Approximate values from a learned model (not calculations).

[ML-r²SCAN] Ra2LuSbO6 (Fm-3m): hole effective mass = 2.42 m0
[ML-r2SCAN+rVV10] monoclinic Sr6BiSb2Sn (P21/c, #14): hole effective mass = 2.24 m0
[ML-r2SCAN+U] rhombohedral MgTa3O(PO4)3 (R3m, #160): hole effective mass = 3.13 m0
[ML-r2SCAN+rVV10] monoclinic Ge4H4BrKN2O3 (P21/c, #14): hole effective mass = 5.9 m0
[ML-r2SCAN+rVV10] monoclinic Na8La7YZn16Se32 (P2/m, #10): hole effective mass = 1.04 m0
[ML-r²SCAN] ZnZrO3 (R-3c): hole effective mass = 1.74 m0
[ML-r²SCAN] AuAlSnTe4 (I-4): hole effective mass = 0.46 m0
[ML-r2SCAN+rVV10] monoclinic C2Cu3KN4O4 (P21/c, #14): hole effective mass = 4.2 m0
[ML-r2SCAN+U+rVV10] Rb2LiCrBr6 (P-3m1): hole effective mass = 1.96 m0
[ML-r²SCAN] monoclinic Ca2EuRuO6 (Pc, #7): hole effective mass = 11.3 m0
[ML-r²SCAN] tetragonal Cd3Te2S (I-4m2, #119): hole effective mass = 0.62 m0
[ML-r2SCAN+rVV10] cubic Li3PSe4 (lithium tetraselenophosphate) (P-43m, #215): hole effective mass = 1.41 m0
[ML-r²SCAN] Cu12Fe17OsO40 (C2/m): hole effective mass = 4.2 m0
[ML-r²SCAN] LiSe2 (P-3): hole effective mass = 1.16 m0
[ML-r²SCAN] HfTiSbAsO9 (P-1): hole effective mass = 3.3 m0
[ML-HSE06] tetragonal Ni3O4 (P4/mmm, #123): hole effective mass = 1.62 m0
[ML-r2SCAN+rVV10] hexagonal SiAgSnBr3Cl4 (P63/m, #176): hole effective mass = 2.32 m0
[ML-r2SCAN+rVV10] tetragonal K2MgSnSe4 (I-42m, #121): hole effective mass = 1.22 m0
[ML-r2SCAN+rVV10] triclinic C9H12Br4O4Zn (P-1, #2): hole effective mass = 6.5 m0
[ML-r²SCAN] monoclinic RbNaZr4Be2F22 (C2/m, #12): hole effective mass = 31.6 m0
[ML-r2SCAN+rVV10] orthorhombic CsKPo (Pnma, #62): hole effective mass = 3.3 m0
[ML-r2SCAN+U] orthorhombic SrLaCr2O8 (F222, #22): hole effective mass = 7.9 m0
[ML-r2SCAN+rVV10] tetragonal C6H14S9 (I4/mmm, #139): hole effective mass = 5.3 m0
[ML-r²SCAN] KB3H8 (P21/m): hole effective mass = 3.4 m0
[ML-r2SCAN+rVV10] monoclinic Rb3AlCe2Se6 (C2/m, #12): hole effective mass = 48 m0
[ML-r2SCAN+rVV10] triclinic Si11H9FN2O5 (P-1, #2): hole effective mass = 3.05 m0
[ML-r2SCAN+rVV10] orthorhombic TlLa2CuS4 (Cmcm, #63): hole effective mass = 1.90 m0
[ML-r2SCAN+rVV10] monoclinic K2Sc2USe6 (C2/m, #12): hole effective mass = 10.7 m0
[ML-r2SCAN+rVV10] tetragonal Cs2HgSnTe4 (P4/nbm, #125): hole effective mass = 0.90 m0
[ML-r2SCAN+rVV10] rhombohedral Y3InTe6 (R3, #146): hole effective mass = 0.63 m0
[ML-r²SCAN] orthorhombic SrGdAl3O7 (Cmm2, #35): hole effective mass = 6.6 m0
[ML-r2SCAN+rVV10] rhombohedral C8H24F6N2Tc (R-3, #148): hole effective mass = 43 m0